1. SrRaBr2F2 in P4mm: ML-r2SCAN+rVV10 shifted to the HSE06 gap Abbe number 45.7